Predictions of a model fitted to DFT for known or invented materials

HfGeSe6 [No. 12] / ML-HSE06 / predicted band gap: 0.74 eV
NiPa2O6 [No. 14], (010)-oriented surface / ML-r²SCAN / ionization potential: 6.28 eV
Sc4Y6Ga3Sb3 [No. 189] / ML-PBEsol / predicted band gap: 0.00 eV
NiCuAl3 [No. 10], (10-1)-oriented surface / ML-RPBE / adsorption energy of H by RPBE: -0.15 eV